Neural-network predictions for materials that may not exist (not simulated directly).

With ML-r2SCAN+rVV10 with HSE06 band edges, we obtain for Fm-3m K2Te(110) on R-3c Ga2O3(0001) a valence band offset of K2Te with respect to Ga2O3 of 2.3 eV.
With ML-r2SCAN with HSE06 band edges, we obtain for a nitrogen-on-silicon antisite defect (N_Si) in Si3Ge3N8 in C2/m, no. 12 (remark: further charges may be stable) a (+/0) level relative to the valence band maximum of 1.4 eV.
Calculations on Ga0.875In0.125Sb/AlSb0.6875As0.3125 (substrate: CdS0.75Te0.25(110)) with ML-HSE06 + spin-orbit coupling (remark: this method failed a lab check) yield a conduction band offset of AlAs0.3125Sb0.6875 with respect to In0.125Ga0.875Sb of 0.2 eV.
Calculations on P2_12_12_1 As2O5(100) deposited on Fd-3m Lu2Ti2O7(100) with ML-r2SCAN+rVV10 with HSE06 band edges yield a valence band offset of As2O5 with respect to Lu2Ti2O7 of -1.2 eV.